Estimates for ideal, clean interfaces

Compound & Functional & Remark & Result \\
\hline
cubic CoSi$_{2}$(111)/hexagonal AuSn(10-10) & ML-predicted r²SCAN+rVV10 & - & work per unit area to separate the interface into two free surfaces 1.59 J m⁻² \\
Fd-3m LaRh2(111) on Pm-3m YMg(110) & ML-predicted r²SCAN+rVV10 & - & work per unit area to separate the interface into two free surfaces 2.38 J m⁻² \\
Fm-3m TaC(100) on Fd-3m Y2Ti2O7(100) & ML-predicted r²SCAN+rVV10 & this method failed a lab check: work of separation & work per unit area to separate the interface into two free surfaces 1.29 J m⁻² \\
Pm-3m YB6(110) on Cmcm CaAg(001) & ML-predicted r²SCAN+rVV10 & - & work per unit area to separate the interface into two free surfaces 2.73 J m⁻² \\
P6222 NbGe2(10-10) on P6/mmm NbAu2(10-11) & ML-predicted r²SCAN+rVV10 & - & work per unit area to separate the interface into two free surfaces 2.94 J m⁻² \\
fluorite-type PrH$_{2}$(111)/cubic V$_{3}$Sn(100) & ML-predicted r²SCAN+rVV10 & - & work per unit area to separate the interface into two free surfaces 2.13 J m⁻² \\
tetragonal HfH$_{2}$(101)/trigonal BaMg$_{2}$As$_{2}$(10-11) & ML-predicted r²SCAN+rVV10 & this method failed a lab check: work of separation & work per unit area to separate the interface into two free surfaces 0.79 J m⁻² \\
fluorite-type PtIn$_{2}$(111)/cubic AlP(111)A & ML-predicted r²SCAN+rVV10 & this method failed a lab check: work of separation & work per unit area to separate the interface into two free surfaces 1.3 J m⁻² \\
body-centered tetragonal In(110)/M'-GdTaO$_{4}$(001) & ML-predicted r²SCAN+rVV10 & this method failed a lab check: work of separation & work per unit area to separate the interface into two free surfaces 0.46 J m⁻² \\
cubic HfC(100)/Pu2C3-type Y$_{2}$C$_{3}$(100) & ML-predicted r²SCAN+rVV10 & - & work per unit area to separate the interface into two free surfaces 1.67 J m⁻² \\
perovskite GdScO$_{3}$(100)/monoclinic La$_{2}$Si$_{2}$O$_{7}$(011) & ML-predicted r²SCAN+rVV10 & - & work per unit area to separate the interface into two free surfaces 1.09 J m⁻² \\
trigonal AgScSe$_{2}$(10-10)/rhombohedral GeTe(11-20) & ML-predicted r²SCAN+rVV10 & - & work per unit area to separate the interface into two free surfaces 0.39 J m⁻² \\
D03 LaMg$_{3}$(100)/L12 ThRh$_{3}$(110) & ML-predicted r²SCAN+rVV10 & - & work per unit area to separate the interface into two free surfaces 3.77 J m⁻² \\
hexagonal NiSb(10-11)/orthorhombic BiF$_{3}$(100) & ML-predicted r²SCAN+rVV10 & this method failed a lab check: work of separation & work per unit area to separate the interface into two free surfaces 0.73 J m⁻² \\
anti-CdI2-type Ta$_{2}$C(01−12) with a Sc(0001) overlayer & ML-predicted r²SCAN+rVV10 & this method has passed no lab check, and failed one on pairs that react & reversible work per unit area to separate the interface into two free surfaces 3.62 J m⁻² \\
trigonal Ge$_{2}$Sb$_{2}$Te$_{5}$(0001)/HfO$_{2}$(010) [Pbca] & ML-predicted r²SCAN+rVV10 & - & work per unit area to separate the interface into two free surfaces 0.4 J m⁻² \\
P4/mbm Nb3Si2(110) on I41/amd Sn(101) & ML-predicted r²SCAN+rVV10 & - & work per unit area to separate the interface into two free surfaces 2.81 J m⁻² \\
Ni(001) on W2B(101) (CuAl2 structure) & ML-predicted r²SCAN+rVV10 & this method has passed no lab check, and failed one on pairs that react & reversible work per unit area to separate the interface into two free surfaces 5.01 J m⁻² \\
Fm-3m TaC(100) on Fm-3m Ni(110) & ML-predicted r²SCAN+rVV10 & - & work per unit area to separate the interface into two free surfaces 3.05 J m⁻² \\
P63/mcm Hf5Si3(10-10) on Fd-3m YPt2(100) & ML-predicted r²SCAN+rVV10 & - & work per unit area to separate the interface into two free surfaces 3.64 J m⁻² \\
hexagonal CuS(0001)/cubic Si(111) & ML-predicted r²SCAN+rVV10 & this method failed a lab check: work of separation & work per unit area to separate the interface into two free surfaces 2.46 J m⁻² \\
marcasite-type CuSe$_{2}$(010)/orthorhombic IrSi(101) & ML-predicted r²SCAN+rVV10 & - & work per unit area to separate the interface into two free surfaces 1.3 J m⁻² \\
tetragonal Pd$_{4}$S(100)/rhombohedral CdCN$_{2}$(11-20) & ML-predicted r²SCAN+rVV10 & this method failed a lab check: work of separation & work per unit area to separate the interface into two free surfaces 1.29 J m⁻² \\
hexagonal Ru$_{7}$B$_{3}$(10-10)/hexagonal WC(10-10) & ML-predicted r²SCAN+rVV10 & - & work per unit area to separate the interface into two free surfaces 4.75 J m⁻² \\